# Values estimated by a neural network for real and hypothetical materials

ML-r²SCAN run on Sn2CdGeSe4(10-17) [#160] finished: γ_surf = 0.2 J/m2
ML-r2SCAN+rVV10 run on Mo16MgCa4S36(100) [#8], from the bulk band edges finished: E_vac − E_VBM = 4.3 eV
ML-r2SCAN+rVV10 with HSE06 band edges run on palladium(111)/matlockite-structured lanthanum oxychloride (001) finished: n-type barrier height = 2.2 eV
ML-HSE run on CsGe2S5 [#63] finished: predicted bandgap energy = 2.1 eV